# Output of a DFT surrogate for real and hypothetical materials (not first-principles results)

[ML-DFT (r2SCAN)] In₆B₅Pt (Cmmm, no. 65): imaginary part of the dielectric constant due to interband transitions at 2 eV = 23.9
[ML-DFT (r2SCAN)] Mg₂InSn intermetallic (Amm2, no. 38): average sound velocity = 2.17 km s⁻¹
[ML-DFT (r2SCAN)] TiAl₂Ge (titanium aluminum germanide) (I4/mmm, no. 139): imaginary part of the dielectric constant due to interband transitions at 0.75 eV = 25.1
[ML-DFT (r2SCAN)] Ca₃HfNb₂Ga₁₀Pt₉ (Amm2, no. 38): elastic modulus c13 = 102 GPa
[ML-r²SCAN+U] Mg₃NiO₄ (magnesium nickel oxide) (Cmmm, no. 65): conduction-band effective mass along c = 4.8 m_e
[ML-DFT (r2SCAN)] LaHfPt₆ intermetallic (P4/mmm, no. 123): bulk modulus divided by modulus of rigidity = 2.62
[ML-r²SCAN+U] MnAl2TeO8 (Pm): arithmetic mean of the phonon frequencies = 461 cm-1
[ML-DFT (r2SCAN)] Ni6InSi (P4/mmm): energetic preference for ferromagnetism over the lowest-lying alternative ordering = 5 meV per magnetic atom
[ML-r²SCAN+rVV10] K₂ZrAs₂S₆ (P3̄, no. 147), temperature: 300 K: median lifetime of the phonons responsible for heat conduction = 4.3 ps
[ML-hybrid DFT (HSE06)] Ca₂(OH)₃Cl (P2₁/m, no. 11): normal-incidence reflectance below the band gap = 0.0578
[ML-r²SCAN+rVV10] TlAlSeS (P3̄m1, no. 164): elastic modulus c12 = 22 GPa
[ML-DFT (r2SCAN)] Mg₆FeAu₃ intermetallic (P2₁/m, no. 11): heat of formation with spin-orbit effects included = -0.30 eV per atom